Predictions of a model fitted to DFT for possibly hypothetical materials.

compound; method; remark; n-type SBH [eV]
TiAl₃/InAlAs₂(001) interface; ML-r²SCAN with HSE06 band edges; this method failed a lab check; 0.39
Mo3Ge on Si(001); ML-r²SCAN with HSE06 band edges; this method failed a lab check; 0.50
V/Ge(001) interface; ML-r²SCAN with HSE06 band edges; this method failed a lab check; 0.59
Sr₅Ge₃/GaAs(110) interface; ML-r²SCAN with HSE06 band edges; this method failed a lab check; 0.66